# Values estimated by a neural network for possibly hypothetical materials (not first-principles results)

ML-r²SCAN+rVV10 with HSE06 band edges gives the TiSi2(001) [Fddd]/α-ThSiO4(110) contact (remark: this method failed a lab check) an electron barrier of 1.84 eV.

ML-r²SCAN+rVV10 with HSE06 band edges predicts that the hexagonal PtSb(10-10)/orthorhombic SiS2(010) contact (remark: this method failed a lab check) has an electron barrier of 1.51 eV.

ML-r²SCAN+rVV10 with HSE06 band edges gives the fcc Pd(100)/orthorhombic PbZrO3(100) contact (remark: this method failed a lab check) an electron barrier of 2.43 eV.

ML-r²SCAN+rVV10 with HSE06 band edges predicts that the cubic Nb3Pt(111)/tetragonal Sr2ZnN2(001) contact (remark: this method failed a lab check) has an electron barrier of 0.33 eV.

ML-r²SCAN+rVV10 with HSE06 band edges predicts that the cubic TbHg(110)/cubic GaSb(100) contact (remark: this method failed a lab check; 4f levels left out) has an electron barrier of 0.48 eV.

ML-r²SCAN+rVV10 with HSE06 band edges gives the hexagonal Ta3AlC2(0001)/tetragonal ZrO2(101) contact (remark: this method failed a lab check) an electron barrier of 1.25 eV.

ML-r²SCAN+rVV10 with HSE06 band edges gives the cubic Fe(110)/orthorhombic Zn2SnO4(010) [spinel (110)] contact (remark: this method failed a lab check) an electron barrier of 0.11 eV.

ML-r²SCAN+rVV10 with HSE06 band edges gives the rhombohedral Bi4Se3(0001)/tetragonal BaHI(001) contact (remark: this method failed a lab check) an electron barrier of 1.97 eV.

ML-r²SCAN+rVV10 with HSE06 band edges gives Cmcm ZrSi(001) on Fm-3m CaSe(100) (remark: this method failed a lab check) an electron barrier of 0.86 eV.

ML-r²SCAN+rVV10 with HSE06 band edges gives the bcc Nb(110)/monoclinic HfSe3(001) contact (remark: this method failed a lab check) an electron barrier of -0.06 eV.

ML-r²SCAN+rVV10 with HSE06 band edges predicts that the fluorite-type PtIn2(111)/orthorhombic CaMnO3(010) contact (remark: this method failed a lab check) has an electron barrier of -0.11 eV.

ML-r²SCAN+rVV10 with HSE06 band edges gives Fm-3m NdTe(100) on I4/mmm CsAuCl3(001) (remark: this method failed a lab check; 4f levels left out) an electron barrier of 0.02 eV.

ML-r²SCAN+rVV10 with HSE06 band edges predicts that the fcc Pt(110)/cubic RbF(100) contact (remark: this method failed a lab check) has an electron barrier of 3.07 eV.

ML-r²SCAN+rVV10 with HSE06 band edges predicts that the rutile RuO2(101)/tetragonal Pr2O2Te(102) contact (remark: this method failed a lab check; 4f levels left out) has an electron barrier of 2.10 eV.

ML-r²SCAN+rVV10 with HSE06 band edges predicts that the monoclinic NbAs2(001)/orthorhombic PdP2O6(010) contact (remark: this method failed a lab check) has an electron barrier of 2.09 eV.

ML-r²SCAN+rVV10 with HSE06 band edges predicts that the hexagonal Tb(0001)/hexagonal SrCuAs(10-10) contact (remark: this method failed a lab check; 4f levels left out) has an electron barrier of 0.52 eV.